formula; symmetry; theory; stiffness coefficient c13 [GPa]
MnSc2Ge; #123; ML-DFT (r2SCAN); 54